| crystal | space group | functional | result |
|---|---|---|---|
| (10-1) Ir4GaGe3 surface | Pm | ML-DFT-r2SCAN | r²SCAN adsorption energy of CO -2.01 eV |
| K3BeCl5 | I4/mcm | ML-r²SCAN+rVV10 | predicted bandgap energy 6.05 eV |